Surrogate-model predictions

ML-HSE06 hybrid DFT predicts that the phosphorus–lanthanum complex (P_O–La_Hf) in monoclinic HfO₂ (No. 14) (remark: shallow levels aren't counted) has an ε(0/+2) − Ev of 2.59 eV.